Estimates, from a fitted model

ML-estimated Debye temperature θ_D [kelvins]:
ZrPdAl is 323
ScSbSe3 is 207
Pt9Sn2 is 221
Sr0.36Ba0.54Bi0.84Se is 161
BiK is 127
BiCl6Ga is 158
Pr3Pt2B2N3 is 301
TlAsO4 (thallium(III) arsenate) is 273